Cu₂GaAlTe₄ in #82, Be atom occupying an Al lattice site by ML-r²SCAN+rVV10 with HSE06 band edges (remark: further charges may be stable) → (0/1-) CTL above the VBM 0.02 eV
Li₂CaGeO₄ in #121, B atom occupying a Ge lattice site by ML-HSE06 hybrid DFT (remark: further charges may be stable) → (0/1-) CTL above the VBM 1.61 eV
BaSr₃O₄ in #65, N atom occupying an O lattice site by ML-r²SCAN with HSE06 band edges (remark: further charges may be stable) → (0/1-) CTL above the VBM 2.39 eV
Al₂GeSe in #122, Ca atom occupying an Al lattice site by ML-HSE06 hybrid DFT (remark: further charges may be stable) → (0/1-) CTL above the VBM 0.84 eV
RbTmO2 in R-3m, N on O's site by ML-r²SCAN with HSE06 band edges (remark: further charges may be stable; 4f levels left out) → (0/1-) CTL above the VBM 2.48 eV
SmBO₃ in #11, O vacancy by ML-r²SCAN with HSE06 band edges (remark: further charges may be stable; 4f levels left out) → (0/1-) CTL above the VBM 5.49 eV
GeSeS in #14, Dy atom occupying a Ge lattice site by ML-HSE06 hybrid DFT (remark: further charges may be stable; 4f levels left out) → (0/1-) CTL above the VBM 0.85 eV
Cs₈KBa₇CoBr₂₅ in #19, Cs on the Ba site by ML-r²SCAN+rVV10 with HSE06 band edges (remark: further charges may be stable) → (0/1-) CTL above the VBM 1.39 eV
ZnO in #186, Rh atom occupying an O lattice site by ML-PBE0 (remark: further charges may be stable) → (0/1-) CTL above the VBM 2.61 eV
Ag₃As₂Ge₃P₆ in #217, As vacancy by ML-r²SCAN with HSE06 band edges (remark: further charges may be stable) → (0/1-) CTL above the VBM 0.14 eV
GeO2 in P3121, Si on O's site by ML-r2SCAN meta-GGA (remark: further charges may be stable) → (0/1-) CTL above the VBM 4.47 eV
1:2 ordered perovskite Ba₃ZnTa₂O₉, Ta vacancy by ML-DD-RSH-CAM (remark: further charges may be stable) → (0/1-) CTL above the VBM 2.64 eV
MnAl₆VZn₆PdS₁₈ in #2, Mn vacancy by ML-DD-RSH-CAM (remark: further charges may be stable) → (0/1-) CTL above the VBM 0.98 eV
Sr₂Sn in #62, Li atom occupying a Sr lattice site by ML-HSE06 hybrid DFT (remark: further charges may be stable) → (0/1-) CTL above the VBM 0.00 eV
Hg₂CdZnTe₄ in #82, Zn vacancy by ML-HSE06 hybrid DFT (remark: further charges may be stable) → (0/1-) CTL above the VBM 0.17 eV
ScSiSe₃ in #148, C atom occupying a Se lattice site by ML-HSE06 hybrid DFT (remark: further charges may be stable) → (0/1-) CTL above the VBM 1.00 eV
BaSe in #225, Cl atom occupying a Se lattice site by ML-r²SCAN+rVV10 with HSE06 band edges (remark: further charges may be stable) → (0/1-) CTL above the VBM 3.19 eV
spodumene (LiAlSi₂O₆), Co atom occupying an Al lattice site by ML-r²SCAN with HSE06 band edges (remark: further charges may be stable) → (0/1-) CTL above the VBM 3.37 eV
Mg2SnSiP4 in I-4, O on P's site by ML-HSE06 hybrid DFT (remark: further charges may be stable) → (0/1-) CTL above the VBM 1.31 eV
Ba₂LaAg₅S₆ in #12, vanadium atom occupying a La lattice site by ML-r²SCAN with HSE06 band edges (remark: further charges may be stable) → (0/1-) CTL above the VBM 1.21 eV
high-temperature monoclinic BiPO₄, Sn atom occupying a Bi lattice site by ML-r²SCAN with HSE06 band edges (remark: further charges may be stable) → (0/1-) CTL above the VBM 2.39 eV
NaSrHgBi in Amm2, Li on Hg's site by ML-r²SCAN+rVV10 with HSE06 band edges (remark: further charges may be stable) → (0/1-) CTL above the VBM 0.00 eV
LaMg₃Bi₃ in #148, Ca atom occupying a La lattice site by ML-r²SCAN+rVV10 with HSE06 band edges (remark: further charges may be stable) → (0/1-) CTL above the VBM 0.00 eV
ScAl₇N₈ in #8, Ir atom occupying an Al lattice site by ML-HSE06 hybrid DFT (remark: further charges may be stable) → (0/1-) CTL above the VBM 3.13 eV